Hg3Cu6Se2S in No. 12 by ML-r2SCAN+rVV10 -> square root of the mean-square Fermi velocity 5.42 ×10⁵ m/s